Machine-learning estimates, not calculations

With surrogate HSE, we obtain for Si on O's site next to interstitial Cr in monoclinic HfO2 (P21/c) a binding energy (positive if they attract) (Fermi level at the host's own trapped hole's level) of -4.64 eV. With ML-estimated r²SCAN, we obtain for Co hopping between interstitial positions in tetragonal ZrO2 (q=+2) a migration barrier of 2.26 eV. Calculations on Sb hopping between interstitial positions in orthorhombic YF3 (q=+1) with surrogate r²SCAN yield a migration barrier of 0.91 eV. With ML-predicted HSE, we obtain for Cu on Ga's site next to interstitial F in zinc-blende GaAs (F-43m) (remark: shallow levels aren't counted) a transition level above valence band (-2/-3) of 1.02 eV. With surrogate HSE, we obtain for interstitial Cu next to interstitial Fe in diamond-cubic Ge (Fd-3m) a binding energy (positive if they attract) (Cu_i(+1) + Fe_i(0) → Cu_i–Fe_i(+1)) of 0.25 eV. Calculations on a vacancy of Zn next to interstitial Se in zinc-blende ZnSe (F-43m) with ML-HSE (remark: shallow levels aren't counted) yield a transition level above valence band (0/-1) of 1.24 eV. Calculations on Cl on O's site next to interstitial Cr in theta-Al2O3 (C2/m) with surrogate HSE (remark: shallow levels aren't counted) yield a transition level above valence band (+1/0) of 5.54 eV. Calculations on the F-Al pair (F_i–Al_Mg) in B1 MgO with ML-HSE (remark: shallow levels aren't counted) yield a transition level above valence band (+1/0) of 0.69 eV. With ML-predicted HSE, we obtain for the Li-Cl pair (Li_i–Cl_i) in hexagonal GaN a binding energy (positive if they attract) (Cl_i(+1) + Li_i(+1) → Cl_i–Li_i(+2)) of -0.06 eV. With ML-estimated HSE, we obtain for the Y-Sc pair (Y_Ga–Sc_Ga) in β-Ga2O3 (No. 12) a binding energy (positive if they attract) (Fermi level at mid-gap) of 0.05 eV. Calculations on Ga on Si's site next to Na on Si's site in α-quartz SiO2 (P3221) with estimated HSE yield a binding energy (positive if they attract) (between neutral defects) of 2.12 eV. Calculations on La on Zr's site next to interstitial Fe in HfZrO4 (Pc) (an ordered alloy) with ML-HSE (remark: shallow levels aren't counted) yield a transition level above valence band (-1/-3) of 5.32 eV. Calculations on Pd on Si's site next to Sb on Si's site in diamond cubic Si (Fd-3m) with surrogate HSE yield a binding energy (positive if they attract) (between neutral defects) of 0.85 eV. Calculations on the Ti-Cl pair (Ti_Ca–Cl_F) in CaF2 (No. 225) with ML-estimated HSE yield a binding energy (positive if they attract) (between neutral defects) of 0.73 eV. Calculations on the N-Te pair (N_i–Te_N) in wurtzite AlN (No. 186) with surrogate HSE (remark: shallow levels aren't counted) yield a transition level above valence band (+3/+2) of 0.61 eV. With ML-predicted HSE, we obtain for diffusion of the Mg_C-v_C complex in 4H-SiC (q=-2) a migration barrier of 4.34 eV.